Estimated by a model fitted to DFT

formula & theory & remark & interfacial work of separation [J/m^2] \\
\hline
I-4 Ni3P(100) on Fd-3m LaNi2(111) & estimated r2SCAN+rVV10 & - & 3.02 \\
P6_3/mmc BaAgSb(11-20)/P-3m1 CaMg2Bi2(0001) interface & estimated r2SCAN+rVV10 & - & 0.92 \\
Cmcm Fe3Al2Si4(010)/Pnnm PtGe2(110) interface & estimated r2SCAN+rVV10 & - & 2.46 \\
Im-3m V(111)/Fd-3m C(111) interface & estimated r2SCAN+rVV10 & this method failed a lab check: work of separation & 6.3 \\
R-3m PtCoO2(01-12)/Pmmn Cu3Sn(100) interface & estimated r2SCAN+rVV10 & - & 1.88 \\
I4/mmm Rb2HgO2(001)/Pbam PbZrO3(100) interface & estimated r2SCAN+rVV10 & - & 0.82 \\
I4/mmm ZrH2(101)/Im-3m Mo(110) interface & estimated r2SCAN+rVV10 & - & 3.52 \\
P-6m2 NbN(10-12)/I4/mmm WSi2(001) interface & estimated r2SCAN+rVV10 & - & 4.05 \\